{"compound": "(010) Zn5Pd2Al4 surface", "space_group": "Pbam, orthorhombic", "method": "ML-r²SCAN", "surface energy [J/m2]": 1.09}
{"compound": "Nb6Cr5CuAs5S12", "space_group": "Pm, monoclinic", "method": "ML-r²SCAN, from the Fermi surface", "mean plasma frequency [eV]": 1.34}
{"compound": "bilayer of Pt3Se2O6Cl2", "method": "ML-r²SCAN+rVV10", "remark": "this method failed a lab check", "work of separation [J/m²]": 0.327}
{"compound": "3C-SiC with an a-GeNO3 overlayer", "method": "ML-r²SCAN with hybrid band edges", "remark": "a learned potential made the glass; this method failed a lab check", "electron barrier [eV]": 1.34}
{"compound": "(011) Hf8Mg4SnTe8Se35 surface", "space_group": "Pmmn, orthorhombic", "system": "from the bulk band edges", "method": "ML-r²SCAN", "ionization potential [eV]": 5.33}
{"compound": "Lu15RhGe16O48", "space_group": "P312, trigonal", "method": "ML-r²SCAN", "bulk modulus [GPa]": 139}
{"compound": "SiGe(110) covered by ErGa2", "method": "ML-r²SCAN with HSE06 band edges", "remark": "this method failed a lab check; 4f levels left out", "electron barrier [eV]": 0.60}
{"compound": "CuZn(110) on CaO(110) (rock salt structure)", "method": "ML-r²SCAN+rVV10", "remark": "this method failed a lab check", "work of separation [J/m²]": 1.51}